Learned estimates of DFT results (not first-principles results):

Calculations on Ni/As site exchange in CoNi2As4 (C2/m, no. 12) (charge: 0) with ML-DFT-r2SCAN yield an energy to exchange two nearby atoms of 2.46 eV. Calculations on C10H10N2O8W2Ag (P-1, no. 2) with ML-r²SCAN+rVV10 yield a mean electron mass of 7.5 m_e. With ML-DFT-r2SCAN, we obtain for the NiAl/Si(111) metal-semiconductor junction an interface energy of 0.78 J/m². Calculations on Ga2Te5 (digallium pentatelluride) (I4/m, no. 87) (at 300 K) with ML-r²SCAN+rVV10 yield an isotopically pure lattice thermal conductivity of 3.3 W/(m K).